Estimated by a model fitted to DFT

Compound, Space group, Case, Theory, Result
BN, F-43m, Lu on B's site next to Ta on B's site, surrogate DFT-HSE06, pairing energy for E_F at the CBM (isolated defects minus complex) 0.97 eV
3C-SiC, F-43m, Al on Si's site next to In on C's site, ML-estimated DFT-HSE06, pairing energy for Al_Si^0 + In_C^2+ → (Al_Si-In_C)^2+ (isolated defects minus complex) 1.59 eV
α-aluminium oxide, R-3c, Hf_Al–Sn_Al center, ML-estimated DFT-HSE06, pairing energy for Hf_Al^0 + Sn_Al^- → (Hf_Al-Sn_Al)^- (isolated defects minus complex) 1.24 eV
monoclinic HfO2, P21/c, Nb on Hf's site next to interstitial Co, ML-estimated DFT-HSE06, pairing energy for Nb_Hf^- + Co_i^- + e⁻ → (Nb_Hf-Co_i)^3- (isolated defects minus complex) 0.26 eV
aluminium nitride, -, Br_N–Li_Al center, surrogate DFT-HSE06, pairing energy for Br_N^0 + Li_Al^2- → (Br_N-Li_Al)^2- (isolated defects minus complex) 1.28 eV
zinc(II) selenide, -, Na_Zn–Be_i center, ML-predicted DFT-HSE06, pairing energy for neutral pair from neutral constituents (isolated defects minus complex) 2.86 eV
zinc(II) oxide, -, F_O–Hf_Zn center, ML-estimated DFT-HSE06, pairing energy for E_F at the CBM (isolated defects minus complex) -0.76 eV
hafnium orthosilicate, I4_1/amd, Ga_Hf–Mn_i center, estimated DFT-HSE06, pairing energy for Ga_Hf^- + Mn_i^+ → (Ga_Hf-Mn_i)^0 (isolated defects minus complex) 1.38 eV
diamond (carbon), -, V_C–Na_i center, ML-predicted DFT-HSE06, pairing energy for V_C^2- + Na_i^+ + e⁻ → (V_C-Na_i)^2- (isolated defects minus complex) 6.68 eV
monoclinic zirconium oxide, P2_1/c, Hf_Zr–I_O center, ML-predicted DFT-HSE06, pairing energy for E_F at the CBM (isolated defects minus complex) 0.22 eV
diamond-cubic Ge, Fd-3m, interstitial Cu next to interstitial Cu, ML-predicted DFT-HSE06, pairing energy for Cu_i^+ + Cu_i^+ → (Cu_i-Cu_i)^2+ (isolated defects minus complex) -0.13 eV
beta-trisilicon tetranitride, P6_3/m, Zr_Si–H_i center, ML-predicted DFT-HSE06, pairing energy for E_F at midgap (isolated defects minus complex) 0.31 eV
rutile TiO2, P42/mnm, C on O's site next to a vacancy of O, ML-estimated DFT-HSE06, pairing energy for C_O^4+ + V_O^2+ → (C_O-V_O)^6+ (isolated defects minus complex) 0.3 eV
alpha-quartz SiO2, P3221, P on Si's site next to interstitial Li, ML-estimated DFT-HSE06, pairing energy for E_F at midgap (isolated defects minus complex) -1.33 eV
elemental silicon, -, Ag_Si–Cr_i center, ML-DFT-HSE06, pairing energy for E_F at the CBM (isolated defects minus complex) 1.63 eV
tetragonal rutile stannic oxide, -, C_O–Zn_Sn center, ML-DFT-HSE06, pairing energy for E_F at midgap (isolated defects minus complex) 4.84 eV
Si2N2O, Cmc21, B on Si's site next to interstitial Cu, ML-DFT-HSE06, pairing energy for B_Si^- + Cu_i^+ → (B_Si-Cu_i)^0 (isolated defects minus complex) 1.4 eV
zinc-blende GaAs, F-43m, Nb on Ga's site next to S on As's site, ML-predicted DFT-HSE06, pairing energy for neutral pair from neutral constituents (isolated defects minus complex) 0.39 eV
bixbyite In2O3, Ia-3, La on In's site next to interstitial O, ML-estimated DFT-HSE06, pairing energy for La_In^0 + O_i^2- → (La_In-O_i)^2- (isolated defects minus complex) 0.63 eV
ceria (CeO2), -, O vacancy next to a Mn atom occupying a Ce lattice site, ML-predicted DFT-HSE06, pairing energy for Mn_Ce^2- + V_O^2+ → (Mn_Ce-V_O)^0 (isolated defects minus complex) 1.21 eV
A-type lanthanum(III) oxide, -, N_O–Re_La center, ML-DFT-HSE06, pairing energy for N_O^2+ + Re_La^3+ → (N_O-Re_La)^5+ (isolated defects minus complex) 0.51 eV
indium(III) phosphide, -, Be_In–Sb_In center, ML-DFT-HSE06, pairing energy for Be_In^- + Sb_In^2+ → (Be_In-Sb_In)^+ (isolated defects minus complex) 0.57 eV
HfZrO4, Pc, "C on Hf's site next to interstitial N, an ordered alloy", ML-DFT-HSE06, pairing energy for C_Hf^0 + N_i^+ → (C_Hf-N_i)^+ (isolated defects minus complex) 2.07 eV
2H-tungsten disulphide, -, Cu_i–O_i center, surrogate DFT-HSE06, pairing energy for E_F at midgap (isolated defects minus complex) 0.48 eV
cubic Y2O3, Ia-3, La on Y's site next to Si on Y's site, ML-DFT-HSE06, pairing energy for La_Y^0 + Si_Y^2+ → (La_Y-Si_Y)^2+ (isolated defects minus complex) 0.29 eV
monoclinic gallia, -, Ga_O–La_Ga center, estimated DFT-HSE06, pairing energy for E_F at midgap (isolated defects minus complex) 0.57 eV
fluorite calcium difluoride, -, O_F–V_Ca center, surrogate DFT-HSE06, pairing energy for O_F^+ + V_Ca^- → (O_F-V_Ca)^0 (isolated defects minus complex) 2.59 eV